compound & symmetry & theory & birefringence at 589 nm \\
\hline
InAsF$_{7}$ & Pnma & ML-r2SCAN shifted to the HSE06 gap & 0.028 \\
Pu$_{2}$K$_{2}$O$_{7}$ & Imma & ML-r2SCAN shifted to the HSE06 gap & 0.243 \\
V$_{2}$BiLaO$_{8}$ & I-4m2 & ML-r2SCAN shifted to the HSE06 gap & 0.195 \\
C$_{5}$H$_{7}$FNO$_{4}$PZn & P2$_{1}$/c & ML-r2SCAN+rVV10 shifted to the HSE06 gap & 0.156 \\